Predictions of a model fitted to DFT for known or invented materials.

We ran ML-r2SCAN+rVV10 with HSE06 band edges on a film of titanium nitride (100) on Zn3Mo2O9 (10-2) (remark: this method failed a lab check) and found that its electron Schottky barrier is 0.81 eV.

When amorphous Si67Ta33 oxynitride with 32% N is calculated with ML-r2SCAN with HSE06's shift (remark: a learned potential made the glass; this method failed a lab check), the predicted Tauc band gap is 3.78 eV.